Rough figures, taken from calculations and perturbed at random

Q: What does approximate HSE06 give for Sc on the Hf sublattice with the V_O defect as its nearest neighbour in monoclinic HfO2 (space group P21/c)?
A: The transition level below conduction band (0/-1) is 1.53 eV.

Q: What does approximate HSE06 give for a nearest-neighbor pair of interstitial nickel and substitutional selenium on the silicon sublattice in diamond cubic Si (space group Fd-3m)?
A: The equilibrium binding energy at mid-gap is 0 eV.